rhombohedral Mg2BeFeSi2O8 (space group R3) by ML-r2SCAN+U → formation energy from the elements -2.9 eV/atom
Ga2O3(100) (β-gallia structure) with a Ta(110) overlayer by ML-r2SCAN+rVV10 with HSE06 band edges → n-type SBH 0.2 eV
triclinic Ti3Cu2SiTe2O14 (space group P-1) by ML-DFT-r2SCAN → high-frequency dielectric constant ε_∞ (r2SCAN) 5.1
triclinic Na3Sr15Li2Ru5O30 (111) surface (space group P1), from the bulk band edges by ML-DFT-r2SCAN → VBM depth below vacuum 3.4 eV
Fe9Ge (space group C2/m), Ge migration by the vacancy mechanism, path: the easiest by ML-r2SCAN on a learned potential's paths → migration barrier 1.3 eV
Be3Ge2SiP6 (space group Fdd2) by ML-r2SCAN+rVV10 → estimated band gap 1.1 eV
triclinic carbon diselenide (space group P1) by ML-r2SCAN+rVV10 (remark: without LO-TO splitting) → ω_max(Γ) 1221 cm⁻¹
crystalline Mo3YN4 on an a-ZrO2 substrate, with 7 interfacial O atoms per nm² by ML-DFT-r2SCAN (remark: a learned potential made the glass) → ideal work of separation with unrelaxed surfaces 3.9 J m-2
tetragonal zirconium technetium germanide ZrTc4Ge2 (space group P42/mnm), Ge/Zr site exchange, charge: 0 by ML-DFT-r2SCAN → swap energy ΔE_swap for two nearby atoms 2.4 eV
Mg3RhNi2 (space group P4/mmm) by ML-DFT-r2SCAN → G 59 GPa
monoclinic nickel aluminum fluoride NiAlF5 (space group P21/c), Ni/Al site exchange, charge: 0 by ML-r2SCAN+U → swap energy ΔE_swap for two nearby atoms 1.2 eV
TiAlN2(001) [rock salt (100)]/4H SiC(11-20), fit 2 by ML-r2SCAN+rVV10 with HSE06 band edges (remark: this method failed a lab check) → n-type SBH 1.5 eV
Ni3Mo on an a-ZrO2 substrate, with 2 interfacial O atoms per nm² by ML-DFT-r2SCAN (remark: a learned potential made the glass; this method failed a lab check) → effective work function (EWF) 4.5 eV
monoclinic Bi2O2(SeO3) (space group C2) by ML-DFT-r2SCAN → ε_∞ 4.9
orthorhombic tantalum niobium boride Ta3NbB (190) surface (space group Cmcm) by ML-r2SCAN+rVV10 → electron work function 4.5 eV
ZnO(10-10) covered by ZrGa2 by ML-r2SCAN with HSE06 band edges (remark: this method failed a lab check) → n-type SBH -0.4 eV
WO_x-inserted amorphous SiO2/HfO2 at a cation dose of 3.6×10¹⁴ cm⁻² by ML-DFT-r2SCAN (remark: a learned potential made the glass; this method failed a lab check; the HfO2 is largely crystalline) → V_t shift -0.22 V
monoclinic hafnium tungsten oxide HfWO4 (011) surface (space group P21/c), from the bulk band edges by ML-r2SCAN+U → VBM depth below vacuum 5.1 eV
C14H15N3 (space group Cc) by ML-DFT-HSE06 → estimated band gap 3.8 eV
monoclinic copper zinc cobalt fluoride CuZnCoF6 (space group C2/c) by ML-r2SCAN+U (remark: without LO-TO splitting) → ω_max(Γ) 502 cm⁻¹
melt-quenched amorphous S-Sb-Ge (22 at.% Sb and 14 at.% Ge, balance S) by an ML model of a learned potential → specific mass 3.3 g/cc
ZnSe(001) covered by VIr3 by ML-DFT-r2SCAN → interfacial energy σ 1.7 J m-2
melt-quenched amorphous Zn-Se-Te (34 at.% Se and 15 at.% Te, balance Zn) by ML-r2SCAN+rVV10 (remark: a learned potential made the glass) → E_form -0.6 eV/atom
CdS(0001) covered by NbN by ML-DFT-r2SCAN → interfacial energy σ -0.2 J m-2
tetragonal cesium rubidium telluride Cs5Rb19Te12 (space group P41), at 300 K by ML-DFT-r2SCAN → isotopically pure lattice thermal conductivity 0.4 W/mK
BaZnO2(10-10)/hexagonal CdS(0001)A stack by ML-r2SCAN+rVV10 with HSE06 band edges → hole barrier from BaZnO2 into CdS -0.4 eV
trigonal iron gallium arsenide Fe6GaAs (space group P3121) by ML-DFT-PBEsol → G 69 GPa
SrSn0.75Ti0.25O3–NaSbO3 heterointerface (substrate: SrTiO3(001)) by an ML model of a dielectric-dependent hybrid + SOC (remark: this method failed a lab check) → electron barrier from SrSn0.75Ti0.25O3 into NaSbO3 -2.6 eV
MgTe2O5(110)/CrSBr(001) stack by ML-r2SCAN+rVV10 with HSE06 band edges → hole barrier from MgTe2O5 into CrSBr 0.8 eV
tetragonal In3As2P (space group I-4m2), temperature: 300 by ML-DFT-r2SCAN → average LTC at 300 K excluding isotope scattering, from r2SCAN Boltzmann transport calculations 31 W/mK
SiGe(110) covered by HfOs by ML-r2SCAN with HSE06 band edges (remark: this method failed a lab check) → n-type SBH 0.5 eV
amorphous Zr49Ti36Nb15 oxide by ML-DFT-r2SCAN (remark: a learned potential made the glass) → static relative permittivity 26